Estimates for ideal, clean interfaces

Crystal; Functional; Remark; Work per unit area to separate the interface into two free surfaces [J/m^2]
monoclinic HfZrO4(10-2) [ferroelectric hafnia (210)] with a Nb5Ge3(101) overlayer; ML-r2SCAN+rVV10; this method failed a lab check: work of separation; 2.18
I-42d MgSiAs2(110) on I4/mmm CaO2(001); ML-r2SCAN+rVV10; -; 2.24
P6422 TaSi2(10-10) on I-42d CuAlSe2(110); ML-r2SCAN+rVV10; this method failed a lab check: work of separation; 1.4
P63/mmc TlInS2(0001) on F-43m BAs(111)A; ML-r2SCAN+rVV10; -; 0.32